{"formula": "ZnO2", "sg": "Pa-3", "case": "(311) surface, from the bulk band edges", "xc": "ML-HSE06", "ionization potential [eV]": 6.73}